Lu₀.₈Zr₀.₂O₁.₆/4H-SiC insulator-semiconductor interface by ML-r2SCAN with hybrid band edges (remark: a learned potential made the glass; this method failed a lab check) → electron barrier 0.21 eV
MnLaSbO₆ in C2/c by ML-r2SCAN+U → estimated band gap 2.66 eV
AgGaS₂O₈ in C2/m, (001)-oriented surface by ML-r²SCAN → ionization potential 5.92 eV
Bi₃Ta/HfO₂ gate stack by ML-r²SCAN (remark: a learned potential made the glass; this method failed a lab check) → effective work function 4.35 eV
Pd₄HfMg₃ in I4/mmm, (100)-oriented surface by ML-r²SCAN → surface energy 1.28 J/m²
MnCa₄O₅ in P1̄, (100)-oriented surface by ML-r²SCAN → surface energy 0.74 J/m²
Pt2ZnAl in P4/mmm by ML-r²SCAN → mean linear thermal expansion at 300 K 11.9 ppm/K
Pt₅AgSe₈ in F4̄3m by ML-r2SCAN+rVV10 (remark: without LO-TO splitting) → top optical phonon 236 cm⁻¹
CoDyO₃ in R3̄c by ML-HSE → electronic permittivity 5.78
bilayer of GaBr₃ by ML-r2SCAN+rVV10 (remark: this method failed a lab check) → work of separation 0.170 J/m²
ZrAl₂O₅ in P3 by ML-r²SCAN → static permittivity 16.0
Pd₇Se₄(100) (P2₁2₁2)/InBO₃(101̄1) (R3̄c) contact, lattice match 2 by ML-r2SCAN+rVV10 with HSE06 band edges (remark: this method failed a lab check) → electron barrier 1.84 eV